Approximate values: calculated results with some random noise added.

Evaluating the GB segregation energy at the energetically preferred site for Sr in Ti at 850 K with approximate DFT-r2SCAN gives about -0.3 eV.
Using approximate DFT-r2SCAN, we find that the segregation energy from bulk Si0.25Ge0.75 for interstitial Cu at the Ge/Si0.25Ge0.75(001) interface (1.59×10¹⁴ per cm²) (remark: another sort of site lies lower; the alloy is an ordered stand-in) is about -0.02 eV.
For reference, the approximate DFT-HSE06 (+/0) defect level above the top of the valence band for the Bi-P pair (Bi(Si)–P(Si)) in diamond cubic elemental silicon is about 0.37 eV.
For reference, the approximate DFT-r2SCAN E_mig for 3D diffusion for vacancy-mediated Mg diffusion on the In sublattice in indium sesquioxide (Ia-3, bixbyite, q = -4) (remark: The guest and the vacancy have formal charges of one sign, so they may repel, and be kept together only by the definition) is about 2.08 eV.
Our approximate DFT-HSE06 estimate of the binding energy of the complex for neutral defects (positive if bound) for the Al-vacancy pair (Al(Si)–V(N)) in sinoite (disilicon dinitride oxide) (remark: Al_Si–v_N can rearrange into a lower defect; v_N(0) can rearrange into a lower defect; v_N can rearrange into a lower defect) is about 4.14 eV.
System: the C-Hf pair (C(O)–Hf(Ga)) in β-gallia (remark: the host may rearrange around C_O–Hf_Ga(+3); the host may rearrange around C_O(+2)); functional: approximate DFT-HSE06; binding energy of the complex for (C(O)–Hf(Ga))[3+] formed from C(O)[2+] + Hf(Ga)[+] (positive if bound): about -1.20 eV.
The approximate DFT-r2SCAN lowest energy found at a separation of 4.46 Å relative to the nearest-neighbor pair (charge state -1) for the F-Sr pair (F(O)–Sr(Hf)) in ferroelectric orthorhombic hafnium dioxide is about 0.20 eV.
Next is the F-Mg pair (F(O)–Mg(Si)) in quartz (silicon(IV) oxide) (P3221) (remark: the host may rearrange around F_O–Mg_Si(+2); the host may rearrange around F_O–Mg_Si(+1)), where approximate DFT-r2SCAN puts the (2+/+) defect level above the top of the valence band at -0.60 eV.
We consider vacancy-mediated Ru diffusion on the Pt sublattice in platinum (Fm-3m, fcc) (remark: The final single points moved r2SCAN's barrier by -0.27 eV, so it depends on the k-points, or on which electronic state a run finds), for which the approximate DFT-r2SCAN E_b (solute–vacancy, positive = attractive) is 0.1 eV.
Modelling the Ca-vacancy pair (Ca(Al)–V(Al)) in sapphire (aluminium oxide) (remark: Ca_Al–v_Al(-4) may not be converged; Ca_Al–v_Al can rearrange into a lower defect; v_Al can rearrange into a lower defect) with approximate DFT-HSE06, one finds that the binding energy of the complex for (Ca(Al)–V(Al))[4-] formed from Ca(Al)[-] + V(Al)[3-] (positive if bound) is about -0.9 eV.
For the Sc-vacancy pair (Sc(Zr)–V(O)) in monoclinic zirconium oxide (P21/c), approximate DFT-r2SCAN gives the lowest energy found at a separation of 4.81 Å relative to the nearest-neighbor pair (charge state +1) as about 0.45 eV.
